Estimates, from a fitted model

For each compound: ML-estimated band gap [electronvolts]; ML-estimated melting temperature [K]; ML-estimated thermal conductivity [W/(m K)]
CdYb2O4 4.1 2247 4.13
CuSbSO 1.5 978 1.22
HCa0.08Zn0.92N 2.8 1024 5.2
V5EuSr4O18 2.5 1532 1.93
Bi2S1.55Te1.45 0.24 935 0.83
Cd3CoAs3 0.45 982 1.67
NiCaSO 1.3 1601 4.57
Mo3InRbO8 1.5 1562 3.95
CuIn0.35Ga0.65S1.88Se0.12 1.9 1340 2.75
Rb2CdSi3W2O12 2.5 1561 2.32
Sm3B2Fe3O12 2.3 1733 3.81
NaYbP2Se6 1.3 1028 1.15
MoNa2TeS6 1.9 734 1.15
Cr6K4S5 (P-62c, no. 190) 0.9 1298 3.38
Ba1.7AlCd0.3BiTe5 (Cmc21, no. 36) 1.1 1109 0.388
In4Be2YbNaS10 2.2 1383 1.83
Cr0.9Sb0.1Cl3 2.1 739 1.55
Y2Te4In4O5 1.3 1445 2.02
Ag1.98Na0.02O 1.7 1084 2.18
Ce2Rb8I18O53 2.6 731 0.97
Ba3GaS4Br0.94I0.06 (Pnma, no. 62) 3.6 1593 0.91
Pr1.8La0.2O3 4.4 2316 1.93
Ba2Sn 0.66 1337 0.70
Tb5Hf2Cl9 0.9 1293 1.34